ML-r2SCAN+rVV10 with HSE06 band edges predicts that P4/nmm SmSF(001) on P4/nmm LaSF(101), fit 3 (remark: 4f levels left out) has a valence band offset ΔEv (positive if lower in LaSF) of -0.02 eV.
ML-r2SCAN+rVV10 with HSE06 band edges predicts that MgSe(100) covered by Li2O(111) has a valence band offset ΔEv (positive if lower in MgSe) of -0.95 eV.
ML-r2SCAN+rVV10 with HSE06 band edges predicts that RbH(100) covered by MgF2(100) has a valence band offset ΔEv (positive if lower in RbH) of -6.20 eV.
ML-r2SCAN+rVV10 with HSE06 band edges gives TlSbTe2(10-14) covered by tetragonal ZrO2(001) a valence band offset ΔEv (positive if lower in TlSbTe2) of -4.07 eV.
ML-r2SCAN+rVV10 with HSE06 band edges gives ZnAl2O4(100) covered by MgAl2O4(110) a valence band offset ΔEv (positive if lower in ZnAl2O4) of -0.16 eV.
ML-r2SCAN+rVV10 with HSE06 band edges predicts that P4/mbm RbAlF4(100) on P63/mmc MoTe2(0001) has a valence band offset ΔEv (positive if lower in MoTe2) of -4.62 eV.
ML-r2SCAN+rVV10 with HSE06 band edges gives Li3Sb(100) covered by YCuS2(101) a valence band offset ΔEv (positive if lower in Li3Sb) of -2.14 eV.
ML-r2SCAN+rVV10 with HSE06 band edges predicts that Fm-3m PbTe(100) on Fm-3m CaF2(111) has a valence band offset ΔEv (positive if lower in CaF2) of 5.10 eV.
ML-r2SCAN+rVV10 with HSE06 band edges gives Rb2TeCl6(111) covered by CaF2(111) a valence band offset ΔEv (positive if lower in Rb2TeCl6) of -2.87 eV.
ML-r2SCAN+rVV10 with HSE06 band edges gives InGaAs2(100) [zincblende (110)] covered by Bi2Sn2O7(110) a valence band offset ΔEv (positive if lower in InGaAs2) of -2.27 eV.
ML-r2SCAN+rVV10 with HSE06 band edges predicts that Sr2PdO3(001) covered by SnSe(100) (Pnma) has a valence band offset ΔEv (positive if lower in Sr2PdO3) of 0.66 eV.
ML-r2SCAN+rVV10 with HSE06 band edges gives Ba3W2O9(01-12) covered by CaZn2P2(0001) a valence band offset ΔEv (positive if lower in Ba3W2O9) of 3.67 eV.
ML-r2SCAN+rVV10 with HSE06 band edges gives SrTiO3(110) covered by BaCu2O2(001), lattice match 4 a valence band offset ΔEv (positive if lower in SrTiO3) of 2.00 eV.
ML-r2SCAN+rVV10 with HSE06 band edges predicts that AlF3(01-12) covered by ZnPdF6(0001), lattice match 2 has a valence band offset ΔEv (positive if lower in AlF3) of 0.80 eV.
ML-r2SCAN+rVV10 with HSE06 band edges predicts that trigonal SiO2(10-10) covered by Te(10-10) has a valence band offset ΔEv (positive if lower in SiO2) of 4.23 eV.
ML-r2SCAN+rVV10 with HSE06 band edges gives ScNbO4(010) covered by AlP(110) a valence band offset ΔEv (positive if lower in ScNbO4) of 3.19 eV.
ML-r2SCAN+rVV10 with HSE06 band edges predicts that CaZnF4(001) covered by Rh2O3(100), lattice match 2 has a valence band offset ΔEv (positive if lower in CaZnF4) of 3.99 eV.
ML-r2SCAN+rVV10 with HSE06 band edges gives MgAl2O4(100) covered by SrS(100), lattice match 2 a valence band offset ΔEv (positive if lower in MgAl2O4) of 2.19 eV.
ML-r2SCAN+rVV10 with HSE06 band edges gives La2Zr2O7(110) covered by BaMg2Bi2(10-11) a valence band offset ΔEv (positive if lower in La2Zr2O7) of 4.23 eV.
ML-r2SCAN+rVV10 with HSE06 band edges predicts that Ba2PbO4(001) covered by Nd2S3(101) (remark: 4f levels left out) has a valence band offset ΔEv (positive if lower in Ba2PbO4) of 1.38 eV.
ML-r2SCAN+rVV10 with HSE06 band edges predicts that R-3m Ba2PCl(10-14) on P42/nmc HfO2(001) has a valence band offset ΔEv (positive if lower in HfO2) of 3.83 eV.
ML-r2SCAN+rVV10 with HSE06 band edges predicts that Pm-3m BaSnO3(100) on Fm-3m PbSe(111) has a valence band offset ΔEv (positive if lower in PbSe) of -2.57 eV.
ML-r2SCAN+rVV10 with HSE06 band edges predicts that I-42d SiO2(110) on I-42m Ag2ZnSnS4(001) has a valence band offset ΔEv (positive if lower in Ag2ZnSnS4) of -3.34 eV.
ML-r2SCAN+rVV10 with HSE06 band edges predicts that CuGaSe2(103) covered by InAs(111)A has a valence band offset ΔEv (positive if lower in CuGaSe2) of 0.23 eV.